Estimates, from a fitted model

Columns: ML-estimated shear modulus [GPa]; ML-estimated enthalpy of formation [eV/atom]
ScTa2: 41.0 -0.04
Ti2.1Li0.9Al1.1C1.8: 102 -0.69
YSi1.42Sb0.25: 53 -0.79
Ta2O7: 52 -2.33
Mg2Si0.49Sn0.5Bi0.0097Sb0.0003: 39.7 -0.25
V2H6OS: 26.5 -0.61
GeC1.017V0.0105Co0.0045: 147 0.17
HfC0.799B0.141: 177 -1.08
NdVNb [Im-3m]: 22.7 0.06
EuBr2: 12.5 -2.38
Al2BaSm2O7: 99 -3.63
Gd0.01Zr0.99B1.97: 234 -1.06
SnCd2ZnSr4P6: 33.0 -0.84
Ba5Te2H6O12: 18.5 -2.01
Al8Co4Ho: 89 -0.50
Zn0.74Cd0.18Ca0.08Cr1.99O4: 74 -2.28
Te2CSe: 8.5 0.35
AlNaGe2O6: 67 -2.42
CoEuO3: 85 -2.42
Ca2B5: 75 -0.41
VAlNb [Im-3m, no. 229]: 78 -0.26
In2BeO4: 75 -2.22
SrDy2In2O7: 69 -2.96
Ta2S5: 28.5 -1.01